Surrogate-model predictions for real and hypothetical materials (not simulated directly)

[ML-r2SCAN+rVV10] monolayer GaTe on Sb(0001): ideal work of separation (unrelaxed) = 0.21 J/m^2